ML estimates for materials that may not exist (not first-principles results):

ML-r2SCAN+rVV10 with HSE06 band edges run on RbDyS2 in R-3m, rhombohedral, Hf incorporated on the Dy sublattice (Hf_Dy), growth conditions giving the lowest defect formation energy (remark: further charges may be stable) finished: formation energy at the VBM for charge state -1 = 4.1 eV